# Neural-network predictions for possibly hypothetical materials (not simulated directly)

Q: What does ML-HSE06 give for MgZn4Se5 [P3m1]?
A: The estimated band gap with spin-orbit coupling is 2.3 eV.

Task: estimate the ML-r²SCAN+rVV10 result for Ca4KTeI2 [P2/m].
Answer: density 3.1 g/cm³